# ML estimates for materials that may not exist

Pt(111) in contact with NbN(110) (rock salt structure) by ML-r²SCAN+rVV10 (remark: this method failed a lab check) => separation work 4.00 J/m^2
Au(001) in contact with ZrN(001) (rock salt structure) by ML-r²SCAN+rVV10 (remark: this method failed a lab check) => separation work 2.53 J/m^2